Neural-network predictions for materials that may not exist (not simulated directly).

amorphous Ge27Te19Se49S5 was studied in ML-DFT-r2SCAN (remark: a learned potential made the glass), where its static k value equals 10.5.